Estimated by a model fitted to DFT

hexagonal MgB₂(0001) grown on hexagonal YB₂(10-11) by ML-r2SCAN+rVV10 → work of separation 3.8 J m⁻²
R-3m CdCN2(01-12) on F-43m TbNiSb(110) by ML-r2SCAN+rVV10 → work of separation 1.2 J m⁻²
tetragonal GeO₂(100) grown on tetragonal CuGaTe₂(110) by ML-r2SCAN+rVV10 → work of separation 0.6 J m⁻²
orthorhombic ScGe(001) grown on cubic BeSe(100) by ML-r2SCAN+rVV10 (remark: this method failed a lab check: work of separation) → work of separation 1.3 J m⁻²
monoclinic SrSiO₃(11-1) grown on orthorhombic Sr₂PdO₃(001) by ML-r2SCAN+rVV10 → work of separation 0.4 J m⁻²
Fm-3m ScSb(100) on Fm-3m BaO(100) by ML-r2SCAN+rVV10 (remark: this method failed a lab check: work of separation) → work of separation 0.5 J m⁻²
fcc Pd(100) grown on MAX-phase Ti₂GaN(10-10) by ML-r2SCAN+rVV10 → work of separation 3 J m⁻²
film of Pd(111) on V-terminated V₃Si(001) by ML-r2SCAN+rVV10 (remark: this method has passed no lab check, and failed one on pairs that react) → work of separation 4.4 J m⁻²
hexagonal Ru(0001) grown on bcc Mo(110) by ML-r2SCAN+rVV10 → work of separation 5.5 J m⁻²
Co(0001) on Bi2O3(−101) (bismite structure) by ML-r2SCAN+rVV10 (remark: this method failed a lab check: a work of adhesion's change between two substrates) → work of separation 1.2 J m⁻²
film of Bi(0001) on diamond-structured C(110) by ML-r2SCAN+rVV10 (remark: this method failed its lab check) → work of separation 2 J m⁻²
CsCl-type NdCd(110) grown on orthorhombic InI(001) by ML-r2SCAN+rVV10 (remark: this method failed a lab check: work of separation) → work of separation 1.1 J m⁻²
Cmc21 MoP2(111) on P21/m Nb2Se3(10-1) by ML-r2SCAN+rVV10 → work of separation 0.7 J m⁻²
hexagonal AuSn(0001) grown on orthorhombic GeS(001) by ML-r2SCAN+rVV10 (remark: this method failed a lab check: work of separation) → work of separation 0.8 J m⁻²
tetragonal Pd₄Se(001) grown on Heusler Co₂MnSn(100) by ML-r2SCAN+rVV10 → work of separation 4 J m⁻²
Pm-3m RuAl(111) on P6/mmm ScB2(0001) by ML-r2SCAN+rVV10 → work of separation 5.4 J m⁻²
P6/mmm NdGa2(10-11) on F-43m VFeSb(110) by ML-r2SCAN+rVV10 (remark: this method failed a lab check: work of separation) → work of separation 2.8 J m⁻²
film of CuZn(110) on HfSi(210) by ML-r2SCAN+rVV10 (remark: this method has passed no lab check, and failed one on pairs that react) → work of separation 2.7 J m⁻²
tetragonal Bi₂O₂Se(103) grown on stannite Cu₂CdSnTe₄(101) by ML-r2SCAN+rVV10 → work of separation 0.6 J m⁻²
half-Heusler ZrCoBi(110) grown on cubic SnTe(100) by ML-r2SCAN+rVV10 → work of separation 1.4 J m⁻²
bcc V(100) grown on tetragonal TiAlN₂(110) [rock salt (100)] by ML-r2SCAN+rVV10 → work of separation 4.6 J m⁻²
hexagonal YB₂(10-11) grown on cubic KBr(110) by ML-r2SCAN+rVV10 (remark: this method failed a lab check: work of separation) → work of separation 0.6 J m⁻²
cubic Sc₄C₃(110) grown on rhombohedral ZnTiO₃(10-14) by ML-r2SCAN+rVV10 → work of separation 3 J m⁻²
C15 NdPt₂(100) grown on tetragonal PtS(101) by ML-r2SCAN+rVV10 (remark: this method failed a lab check: work of separation) → work of separation 2.4 J m⁻²